Rough figures, taken from calculations and perturbed at random

compound, case, theory, remark, +1/-1 charge-state transition energy above the VBM [eV]
monoclinic HfO2, first-neighbour pair formed by the F_O substitutional defect and Ba occupying one Hf site, approximate HSE06, the host may rearrange around Ba_Hf–F_O(+1), 1.45